Machine-learning estimates, not calculations

Compound & Space group & Case & Theory & Result \\
\hline
BeO & P63mc & S migration by the vacancy mechanism, wurtzite, on O's site, paired with a vacancy of O, charge -2 & ML-HSE06 & migration barrier 5.64 eV \\
ZnS & F-43m & Al on interstitial sites with charge +1, zinc-blende & surrogate HSE06 & migration enthalpy 1.02 eV \\